Properties predicted by machine learning for possibly hypothetical materials

At the ML-r2SCAN+rVV10 level, amorphous Si73Y27 oxynitride with 76% N (remark: a learned potential made the glass) shows a ΔE$_f$ of -1.7 eV atom⁻¹.